Calculated results with some random noise added

[approximate DFT-HSE06] ferroelectric orthorhombic hafnia, complex formed by Hf-site La and Hf-site La (La_Hf–La_Hf): binding energy (positive if they attract) (La_Hf(-1) + La_Hf(-1) → La_Hf–La_Hf(-2)) = 0.02 eV
[approximate DFT-HSE06] 4H-SiC (P63mc), Be on Si's site next to Sc on Si's site (remark: Be_Si–Sc_Si can rearrange into a lower defect): binding energy (positive if they attract) (between neutral defects) = 0.73 eV
[approximate DFT-HSE06] monoclinic ordered Hf0.5Zr0.5O2 (Pc), complex formed by Hf-site W and Hf-site Al (W_Hf–Al_Hf), ordered alloy: binding energy (positive if they attract) (Al_Hf(-1) + W_Hf(0) → Al_Hf–W_Hf(-1)) = 0.15 eV
[approximate DFT-HSE06] monoclinic IGZO (P2/m), complex formed by a H interstitial defect and Ga-site Sn (H_i–Sn_Ga), ordered alloy: binding energy (positive if they attract) (Fermi level at the valence band's top) = -0.17 eV
[approximate DFT-HSE06] β-silicon nitride, complex formed by an O interstitial defect and Si-site C (O_i–C_Si) (remark: C_Si–O_i(0) can rearrange into a lower defect; C_Si–O_i can rearrange into a lower defect): binding energy (positive if they attract) (C_Si(0) + O_i(0) → C_Si–O_i(0)) = 1.34 eV
[approximate DFT-HSE06] monoclinic zirconium dioxide (P21/c), complex formed by Zr-site Y and Zr-site Mg (Y_Zr–Mg_Zr) (remark: the host may rearrange around Mg_Zr–Y_Zr(+2); the host may rearrange around Mg_Zr(+2); the host may rearrange around Y_Zr(+1)): binding energy (positive if they attract) (Fermi level at the host's own trapped hole's level) = 0.92 eV